Provenance: each value below was estimated by a machine-learned model emulating the named method, and none was calculated or measured. Some random noise has been added.

Our ML-predicted r2SCAN meta-GGA estimate of the dopant segregation energy (best interface site relative to the semiconductor interior, negative if the interface is preferred) for tin at a site normally held by Ge at the buried interface of EuSi₂ (ThSi2 type)-covered Ge(110) (remark: an idealized interface) is -0.4 eV.
We consider the sulfur-scandium pair (S$_\text{Si}$–Sc$_\text{i}$) in zincblende SiGe (No. 216, alloy in an ordered configuration), for which the ML-predicted HSE06 hybrid DFT association energy (positive = bound) for neutral defects is 1.8 eV.
For reference, the ML-predicted HSE06 hybrid DFT interstitial detachment energy (cost of moving the added interstitial far from the cluster, all species neutral) for α-germanium containing the manganese interstitial attached to a monovacancy with three Zn substituted in its first shell is 1.9 eV.
What does ML-predicted r2SCAN meta-GGA give for the segregation energy (minimum dopant energy over interface sites minus its energy within the semiconductor) of sulfur at an interstitial site at the plane of contact between Pt₂Si and SiGe(110) (remark: an idealized interface)? -1.8 eV.
Note that the ML-predicted HSE06 hybrid DFT binding energy (positive if they attract) (between neutral defects) for arsenic on the sulfur site complexed with interstitial silver (As$_{S}$–Ag$_{i}$) in 2H-WS$_2$ is about 1.7 eV.
